Machine-learning estimates, not calculations

crystal; functional; remark; ideal work of separation [J m⁻²]
Fd-3m HfW2(100) on P-3m1 BaMg2P2(0001); surrogate r²SCAN+rVV10; this method failed a lab check: work of separation; 2.7
Ru(0001) in contact with GaN(101̄0); surrogate r²SCAN+rVV10; this method failed its lab check; 2.6
cubic InP(100) on tetragonal BaO₂(001); surrogate r²SCAN+rVV10; -; 0.5
I4/mcm Hf2Ge(101) on I4/m Nb4N5(100); surrogate r²SCAN+rVV10; -; 3.2
orthorhombic Pt₂Ge₃(100) on InSe(0001) [P6̄m2]; surrogate r²SCAN+rVV10; this method failed a lab check: work of separation; 0.8
orthorhombic Ta₃S₂(010) on orthorhombic CoGe₂(201); surrogate r²SCAN+rVV10; -; 0.7
P6/mmm VB2(10-12) on P-3m1 SrZn2As2(0001); surrogate r²SCAN+rVV10; this method failed a lab check: work of separation; 2.1
cubic Ir(100) on orthorhombic antiperovskite Ba₃GeO(010); surrogate r²SCAN+rVV10; this method failed a lab check: work of separation; 1.9
cubic SrPd₂(100) on rhombohedral BiI₃(011̄2); surrogate r²SCAN+rVV10; this method failed a lab check: work of separation; 1.7
α-GaF₃(011̄2) on monoclinic Al₂Ge₂O₇(111̄); surrogate r²SCAN+rVV10; -; 0.9
I41/amd YSi2(001) on Pa-3 SrN2O6(100); surrogate r²SCAN+rVV10; this method failed a lab check: work of separation; 2
tetragonal Cr₅B₃(112) on trigonal Ag₂F(011̄1); surrogate r²SCAN+rVV10; -; 3
Fe(110) in contact with Sr-terminated SrHfO₃(101); surrogate r²SCAN+rVV10; this method failed a lab check: a work of adhesion's change between two substrates; 1.2
cubic HgF₂(110) on monoclinic MgV₂O₆(001); surrogate r²SCAN+rVV10; -; 0.7
orthorhombic YSi(010) on rhombohedral YOF(011̄2); surrogate r²SCAN+rVV10; this method failed a lab check: work of separation; 1.1
Nb(110) in contact with LaInO₃(010); surrogate r²SCAN+rVV10; this method failed a lab check: a work of adhesion's change between two substrates; 3.4